# Properties predicted by machine learning for real and hypothetical materials (not calculations)

Crystal & Symmetry & Theory & Conduction spin splitting [meV] \\
\hline
Zn$_{5}$OSe$_{4}$ & I$\bar{4}$m2 & ML-r²SCAN with spin–orbit coupling & 0.0 \\
C$_{20}$H$_{17}$NO$_{2}$ & P1 & ML-r²SCAN with spin–orbit coupling & 0.0 \\
K$_{2}$BaP$_{2}$O$_{6}$ & R$\bar{3}$m & ML-r²SCAN with spin–orbit coupling & 0.0 \\
Fr$_{4}$U$_{4}$Nb$_{9}$N$_{3}$O$_{44}$ & Pm & ML-r²SCAN with spin–orbit coupling & 2.1 \\
Sr$_{2}$Nb$_{3}$Ag$_{2}$F$_{17}$ & Cmm2 & ML-r²SCAN with spin–orbit coupling & 0.1 \\
CuLi$_{4}$F$_{6}$ & P1 & ML-r²SCAN with spin–orbit coupling & 0.2 \\
Cs3KEu4Mo8O32 & F222 & ML-r²SCAN with spin–orbit coupling & 0.2 \\
Ba3As2 & I-42d & ML-r²SCAN with spin–orbit coupling & 0.0 \\